Estimated by a model fitted to DFT

ML-estimated r2SCAN+rVV10 gives Pd(111) deposited on NiF2(101) (remark: this method failed a lab check: work of separation) a work of separation of 0.91 J/m².
ML-estimated r2SCAN+rVV10 predicts that the Co(0001)–polar orthorhombic hafnia-structured HfO2(110) interface (remark: this method failed a lab check: a work of adhesion's change between two substrates) has a work of separation of 1.75 J/m².
ML-estimated r2SCAN+rVV10 gives the Pb(111)–Al-terminated Ta2AlC(0001) interface (remark: this method has passed no lab check, and failed one on pairs that react) a work of separation of 1.58 J/m².
ML-estimated r2SCAN+rVV10 gives the Ru(0001)–Ti-terminated Ti3AlC2(0001) interface (remark: this method has passed no lab check, and failed one on pairs that react) a work of separation of 5.51 J/m².
ML-estimated r2SCAN+rVV10 predicts that TiB(210) deposited on KCl(100) (remark: this method failed a lab check: work of separation) has a work of separation of 0.73 J/m².
ML-estimated r2SCAN+rVV10 predicts that P213 PtAl(100) on P6/mmm YCo5(10-10) has a work of separation of 3.21 J/m².
ML-estimated r2SCAN+rVV10 gives TiW(100) [bcc (100)] deposited on FeSi(100) (remark: this method failed a lab check: work of separation) a work of separation of 5.23 J/m².
ML-estimated r2SCAN+rVV10 gives P6/mmm YCu5(10-10) on Pmmn Ag3Sn(001) a work of separation of 2.32 J/m².
ML-estimated r2SCAN+rVV10 gives P63/mcm Y5Ge3(10-10) on Fm-3m Pb(111) a work of separation of 1.89 J/m².
ML-estimated r2SCAN+rVV10 predicts that Pd7Se2(001) deposited on Pt2Ge(10-10) has a work of separation of 2.62 J/m².
ML-estimated r2SCAN+rVV10 gives PtTe2(0001) deposited on Li(110) a work of separation of 1.49 J/m².
ML-estimated r2SCAN+rVV10 gives C2/m Hf2Te(001) on P4/nmm HfSiS(001) a work of separation of 0.88 J/m².
ML-estimated r2SCAN+rVV10 gives the Bi(0001)–LiYF4(112) interface (remark: this method failed a lab check: a work of adhesion's change between two substrates) a work of separation of 0.22 J/m².
ML-estimated r2SCAN+rVV10 gives Ni3S2(10-11) deposited on TiGa3(112) a work of separation of 1.74 J/m².
ML-estimated r2SCAN+rVV10 predicts that Fm-3m ZrC(100) on Cmcm HfSi2(010) has a work of separation of 2.83 J/m².
ML-estimated r2SCAN+rVV10 predicts that Pmmn Cu3Sn(001) on P63/mmc Ti3AlC2(0001) has a work of separation of 3.48 J/m².
ML-estimated r2SCAN+rVV10 gives FePt(001) deposited on Pd3Te2(021) a work of separation of 3.43 J/m².
ML-estimated r2SCAN+rVV10 predicts that Zr2Se(100) deposited on cubic LaAlO3(110) (remark: this method failed a lab check: work of separation) has a work of separation of 1.21 J/m².
ML-estimated r2SCAN+rVV10 predicts that tetragonal YSi2(001) deposited on VP(10-10) has a work of separation of 2 J/m².
ML-estimated r2SCAN+rVV10 gives NbC(100) deposited on ScSb(100) a work of separation of 0.86 J/m².
ML-estimated r2SCAN+rVV10 predicts that GaAs(110) deposited on Bi2In4S9(100) has a work of separation of 0.66 J/m².
ML-estimated r2SCAN+rVV10 predicts that Re(0001) deposited on Cr2O3(01-12) (remark: this method failed a lab check: work of separation) has a work of separation of 2.51 J/m².
ML-estimated r2SCAN+rVV10 gives InN(0001)B deposited on Sb2Te3(0001) a work of separation of 0.67 J/m².
ML-estimated r2SCAN+rVV10 gives Pm-3m BaSnO3(110) on Fm-3m SrCl2(111) a work of separation of 0.92 J/m².